# Approximate values from a learned model for materials that may not exist

Q: What does ML-r2SCAN give for glassy (HfO2)0.81(SrO)0.19 (remark: a learned potential made the glass)?
A: The static dielectric constant is 17.4.